| Formula | Symmetry | Case | Functional | Lattice thermal conductivity without isotope scattering [W/m-K] |
|---|---|---|---|---|
| praseodymium copper oxide (PrCuO₂) | No. 194 | at 300 K | ML-r2SCAN | 15 |
| potassium bismuth magnesium chloride (KBiMgCl₆) | No. 163 | at 300 K | ML-r²SCAN+rVV10 | 0.9 |